Estimated by a model fitted to DFT

Ba2ZnAs2(010) (Ibam)/HgCdO2(11-1) (C2/m)
functional: ML-estimated r2SCAN+rVV10
work of separation (WoS): 1 J/m²

NiSb(0001) (P63/mmc)/InN(0001)A (P63mc)
functional: ML-estimated r2SCAN+rVV10
remark: this method failed a lab check: work of separation
work of separation (WoS): 2.4 J/m²

NdPt2(111) (Fd-3m)/LaBr3(10-10) (P63/m)
functional: ML-estimated r2SCAN+rVV10
remark: this method failed a lab check: work of separation
work of separation (WoS): 0.9 J/m²

Ag(110) (Fm-3m)/AlSb(111)A (F-43m)
functional: ML-estimated r2SCAN+rVV10
remark: this method failed a lab check: work of separation
work of separation (WoS): 1.3 J/m²

YNi2(100) (Fd-3m)/W2B(001) (I4/mcm)
functional: ML-estimated r2SCAN+rVV10
work of separation (WoS): 4.5 J/m²

Cu3Sn(021) (Pmmn)/Na(100) (Im-3m)
functional: ML-estimated r2SCAN+rVV10
work of separation (WoS): 1.3 J/m²

Bi2O2Te(101) (I4/mmm)/As2Te3(001) (C2/m)
functional: ML-estimated r2SCAN+rVV10
work of separation (WoS): 0.3 J/m²

Na2HgO2(001) (I4/mmm)/MgTe2(100) (Pa-3)
functional: ML-estimated r2SCAN+rVV10
work of separation (WoS): 0.2 J/m²

Ti2Se(010) (Pnnm)/Nb4O5(201) (P42/nmc)
functional: ML-estimated r2SCAN+rVV10
work of separation (WoS): 2.5 J/m²

P6/mmm TiB2(0001) on F-43m CdS(111)B
functional: ML-estimated r2SCAN+rVV10
remark: this method failed a lab check: work of separation
work of separation (WoS): 3.8 J/m²

MgAl2Se4(0001) (R-3m)/RuSb2(010) (Pnnm)
functional: ML-estimated r2SCAN+rVV10
work of separation (WoS): 0.3 J/m²

Ac(100) (Fm-3m)/TbHg(100) (Pm-3m)
functional: ML-estimated r2SCAN+rVV10
work of separation (WoS): 2.1 J/m²

YSi2(101) (I41/amd)/Mo2GaC(0001) (P63/mmc)
functional: ML-estimated r2SCAN+rVV10
work of separation (WoS): 3.9 J/m²

Fm-3m Al(100) on Cmcm CaSO4(010)
functional: ML-estimated r2SCAN+rVV10
remark: this method failed a lab check: work of separation
work of separation (WoS): 0.3 J/m²

Im-3m W(110) on I41/amd NbBO4(110)
functional: ML-estimated r2SCAN+rVV10
remark: this method failed a lab check: work of separation
work of separation (WoS): 2.5 J/m²

RbLuS2(10-11) (R-3m)/As2Te3(001) (C2/m)
functional: ML-estimated r2SCAN+rVV10
work of separation (WoS): 0.4 J/m²

Cmcm NiB(111) on Cmcm BaPd(010)
functional: ML-estimated r2SCAN+rVV10
work of separation (WoS): 1.5 J/m²

CuAu3(111) (Pm-3m)/BaNb4O6(001) (P4/mmm)
functional: ML-estimated r2SCAN+rVV10
work of separation (WoS): 1.2 J/m²

MoB2(10-11) (R-3m)/YPO4(110) (I41/amd)
functional: ML-estimated r2SCAN+rVV10
remark: this method failed a lab check: work of separation
work of separation (WoS): 1.1 J/m²

Hf(0001) (P63/mmc)/VIr3(111) (Pm-3m)
functional: ML-estimated r2SCAN+rVV10
work of separation (WoS): 5.6 J/m²

Pb(111) (Fm-3m)/MoGe2(001) (Pnma)
functional: ML-estimated r2SCAN+rVV10
work of separation (WoS): 2.1 J/m²

PdHg(111) (P4/mmm)/TaGe2(0001) (P6222)
functional: ML-estimated r2SCAN+rVV10
work of separation (WoS): 2.6 J/m²

Al(111) (Fm-3m)/ScNi2(111) (Fd-3m)
functional: ML-estimated r2SCAN+rVV10
work of separation (WoS): 4.4 J/m²

TiSi2(111) (Fddd)/Pt3Si(110) (C2/m)
functional: ML-estimated r2SCAN+rVV10
work of separation (WoS): 3.4 J/m²